# Surrogate-model predictions (not simulated directly)

We ran ML-DFT-r2SCAN on tetragonal Ti3Rh2Zn (space group #123) and found that its reflectance (650 nm) is 55.1 %. We ran ML-DFT-r2SCAN on monoclinic Mg4Tl2CdPd3Ru2 (space group #10) and found that its reflectance (650 nm) is 58.2 %. We ran ML-DFT-r2SCAN on trigonal Zr6NO2 (space group #162) and found that its reflectance (650 nm) is 48.2 %. When monoclinic Sr2Mg8Pd2Au11 (space group #4) is calculated with ML-DFT-r2SCAN, the reflectance (650 nm) is 74.2 %. When HfPo (space group Fm-3m) is calculated with ML-r²SCAN+rVV10, the reflectance (650 nm) is 51.5 %. We ran ML-r²SCAN+rVV10 on orthorhombic RuIrO5 (space group #31) and found that its reflectance (650 nm) is 49.5 %. We ran ML-DFT-r2SCAN on tetragonal SrIrSiN (space group #129) and found that its reflectance (650 nm) is 38.1 %. We ran ML-r²SCAN+rVV10 on monoclinic AgSbO (space group #12) and found that its reflectance (650 nm) is 33.6 %. When ScMn2Al10 (space group P63/m) is calculated with ML-DFT-r2SCAN, the reflectance (650 nm) is 59.7 %. We ran ML-DFT-r2SCAN on cubic TaMn (space group #221) and found that its reflectance (650 nm) is 57.7 %. When tetragonal La5PbBi4 (space group #87) is calculated with ML-r²SCAN+rVV10, the reflectance (650 nm) is 34.9 %. When monoclinic Tb2ErTm3 (space group #15) is calculated with ML-DFT-r2SCAN, the reflectance (650 nm) is 53.2 %. When hexagonal Y2ZrZn6 (space group #191) is calculated with ML-DFT-r2SCAN, the reflectance (650 nm) is 57.2 %. When monoclinic Zr16Si7S (space group #12) is calculated with ML-r²SCAN+rVV10, the reflectance (650 nm) is 50.9 %. When hexagonal Ta3B4Rh4W (space group #194) is calculated with ML-DFT-r2SCAN, the reflectance (650 nm) is 57.2 %. When Ti2TaSi (space group Amm2) is calculated with ML-DFT-r2SCAN, the reflectance (650 nm) is 56.8 %. We ran ML-DFT-r2SCAN on ScIFeRu (space group P4mm) and found that its reflectance (650 nm) is 47.0 %. We ran ML-DFT-r2SCAN on VMn2Ag (space group P4/mmm) and found that its reflectance (650 nm) is 50.8 %. We ran ML-DFT-r2SCAN on hexagonal Ti4Si2SbC (space group #189) and found that its reflectance (650 nm) is 51.0 %. We ran ML-DFT-r2SCAN on cubic Y4PdAl12 (space group #229) and found that its reflectance (650 nm) is 58.4 %. When Sc4Ga5Al (space group P4/m) is calculated with ML-DFT-r2SCAN, the reflectance (650 nm) is 53.2 %. We ran ML-DFT-r2SCAN on tetragonal Zr4Ag3In (space group #123) and found that its reflectance (650 nm) is 53.7 %. When Li24CaY8Mg3Co4 (space group Pmm2) is calculated with ML-DFT-r2SCAN, the reflectance (650 nm) is 69.7 %. We ran ML-DFT-r2SCAN on monoclinic Al4SiAg2Pd2Cl4 (space group #5) and found that its reflectance (650 nm) is 36.2 %. We ran ML-DFT-r2SCAN on Y2Co6BAs (space group R-3m) and found that its reflectance (650 nm) is 57.0 %. When BaLaAgZn (space group P4mm) is calculated with ML-DFT-r2SCAN, the reflectance (650 nm) is 54.5 %. We ran ML-DFT-r2SCAN on Ti3Mn4Ni2B4W (space group Pmmm) and found that its reflectance (650 nm) is 57.1 %. When tetragonal Sr3ScZn4In3W4 (space group #115) is calculated with ML-DFT-r2SCAN, the reflectance (650 nm) is 54.7 %. When tetragonal Al6Zn16PdF6 (space group #123) is calculated with ML-DFT-r2SCAN, the reflectance (650 nm) is 65.0 %. We ran ML-DFT-r2SCAN on rhombohedral Sr2Mg3In (space group #166) and found that its reflectance (650 nm) is 73.9 %. We ran ML-r²SCAN+rVV10 on orthorhombic Mn2P3Se3 (space group #63) and found that its reflectance (650 nm) is 39.3 %. When hexagonal Os2Al5 (space group #194) is calculated with ML-DFT-r2SCAN, the reflectance (650 nm) is 42.6 %.